Crystal; Space group; Method; Remark; Highest zone-center phonon [cm-1]
La2NI2Cl; Ibam; ML-r2SCAN+rVV10; without LO-TO splitting; 513